A fitted model's guesses:

ML-r2SCAN run on HgGaAlS₄ in P1̄ finished: ion-clamped dielectric constant = 5.5
ML-r2SCAN and r2SCAN+rVV10 run on K3VSe4 in Pnma finished: ion-clamped dielectric constant = 4.7
ML-r2SCAN+rVV10 run on Si2Te·5H2O in Cmcm, (112) surface finished: ionization potential (IP) = 5.9 eV
ML-r2SCAN+rVV10 with HSE06 band edges run on cubic SrF₂(110)/tetragonal Ca₂ZnN₂(001) junction finished: hole barrier from SrF₂ into Ca₂ZnN₂ = -6.3 eV
ML-r2SCAN+rVV10 run on U₄IrTeS₂ in P2/m finished: bulk modulus B = 83 GPa
ML-r2SCAN run on crystalline Ta₃NbC₄/amorphous SiO₂ (remark: a learned potential made the glass) finished: unrelaxed work of adhesion = 1.0 J/m2
ML-r2SCAN run on Ru₂As(100) in Pnma finished: surface energy per unit area = 1.6 J/m2
ML-r2SCAN run on Nd₂ZrSi₈Pd₈ in R3m finished: plasma frequency = 3.4 eV